formula & symmetry & system & functional & remark & result \\
\hline
BaTe4O9 & C2/c & substitutional F impurity at the Te site (F_Te), growth conditions giving the lowest defect formation energy & ML-r²SCAN with HSE06 band edges & further charges may be stable & defect formation energy E^f for a mid-gap Fermi level 1.76 eV \\
Mg4CdSe5 & I-4 & - & ML-r²SCAN+rVV10 and HSE06 & - & static k value 7.0 \\
TaO(AsO4) & P4/n & neutral vacant O site (Va_O), O-rich & ML-r²SCAN & - & formation enthalpy 2.40 eV \\
Mg3MnSe4 & P-4m2 & (114) surface & ML-r²SCAN & - & surface energy per unit area 0.57 J m⁻² \\
Pt3Te4 contact on O-terminated diamond(001) & - & - & ML-r²SCAN with HSE06 band edges & this method failed a lab check & electron Schottky barrier 2.47 eV \\
Mg2SnSiP4 & I-4 & - & ML-r²SCAN & - & directionally averaged lattice thermal conductivity κl at 300 K for a monoisotopic composition (Peierls–Boltzmann equation, r2SCAN) 19.1 W/m-K \\
Ca6Mg15Cd9O10 & Cm & - & ML-r²SCAN & - & shear modulus G 38.4 GPa \\
non-crystalline ZrGaSe (atomic ratio Zr:Ga:Se = 29:18:53) & - & - & ML-r²SCAN with HSE06's shift & a learned potential made the glass; this method failed a lab check & predicted Tauc gap 1.90 eV \\
GaF3(0001) (R-3c) on top of ZrGeO4(001) (I41/a) & - & - & ML-r²SCAN+rVV10 & this method failed a lab check & work of separation 1.46 J m⁻² \\
(11-3)-oriented TaPd8Au2 surface & C2/m & - & ML-r²SCAN & - & adsorption energy E_ads of O at the r2SCAN level -0.49 eV \\
Re solute in Al at 500 K & - & - & ML-r²SCAN & - & ΔG_seg at grain boundaries -0.30 eV \\
RhTi/amorphous Al2O3 gate stack & - & - & ML-r²SCAN & a learned potential made the glass & work of adhesion Wad for rigid separation 2.61 J m⁻² \\
CsRbSn2Hg2Br10 & Cc & - & ML-r²SCAN+rVV10 & - & ΔEf -1.02 eV per atom \\
Li6Ir2Zn & R-3m & - & ML-r²SCAN & - & ΔEf -0.14 eV per atom \\
GaAs0.1875Sb0.8125–In0.9375Al0.0625As0.75Sb0.25 heterointerface (substrate: InP(001)) & - & - & ML-HSE06 with spin–orbit coupling & this method failed a lab check & valence band offset of GaAs0.1875Sb0.8125 with respect to In0.9375Al0.0625As0.75Sb0.25 0.25 eV \\
V3Cr3Fe8Sn3 & R32 & - & ML-r²SCAN & - & predicted band-gap energy 0.00 eV \\